At the ML-DFT-r2SCAN level, Mg2Rh in Cmcm shows a transverse sound speed of 3.01 km/s.